Within ML-r2SCAN+rVV10, non-crystalline Si$_{0.7}$Mg$_{0.3}$O$_{1.154}$N$_{0.364}$ (remark: a learned potential made the glass) is found to have a Young's modulus of 116 GPa.
amorphous Se61Nb39 oxide was studied in ML-r2SCAN+rVV10 (remark: a learned potential made the glass), where its formation energy equals -1.83 eV/atom.
the Fm$\bar{3}$m potassium chloride (100)/Cmcm tantalum(V) nitride (001) interface was studied in ML-r2SCAN+rVV10 with HSE06 band edges, where its valence offset (film less substrate) equals -2.75 eV.
Cs$_{2}$GeCl$_{4}$ [P4$_{2}$/mbc] was studied in ML-r2SCAN+rVV10, where its hole mass equals 0.37 m_e.
Na vacancy in NaNb3O8 [Cmcm] was studied in ML-HSE06 (remark: further charges may be stable), where its transition level above valence band (0/-1) equals 0.72 eV.
Within ML-r²SCAN, the ZrVSi/indium phosphide (100) contact is found to have an interface energy of -0.33 J/m².
Within ML-r²SCAN, Ta$_{3}$Ge [Pm$\bar{3}$n] is found to have a plasma frequency of 4.16 eV.
Within ML-r²SCAN, Pb$_{7}$SrS$_{4}$O$_{16}$F$_{8}$ [P1] (remark: without LO-TO splitting) is found to have a highest zone-center phonon frequency of 1146 cm-1.
The (110) surface of BiInO$_{3}$ (bismuth indate) [C2/c] (from the bulk band edges) was studied in ML-HSE06, where its ionization energy equals 6.50 eV.
Within ML-r²SCAN, non-crystalline Si$_{0.7}$Y$_{0.25}$Ti$_{0.05}$O$_{1.685}$N$_{0.127}$ (remark: a learned potential made the glass) is found to have a formation energy of -2.99 eV/atom.
the interface of GaAsSb (31.25% Sb) with In$_{0.1875}$Ga$_{0.8125}$As$_{0.9375}$Sb$_{0.0625}$ (substrate: AlAs$_{0.625}$P$_{0.375}$(001)) was studied in ML-HSE06 + spin-orbit coupling (remark: this method failed a lab check), where its hole barrier from the first layer into the second equals 0.29 eV.
Within ML-HSE06 + spin-orbit coupling, the interface of gallium arsenide with AlGaSb (68.75% Al) (substrate: InP(001)) (remark: this method failed a lab check) is found to have an electron barrier from the first layer into the second of 0.65 eV.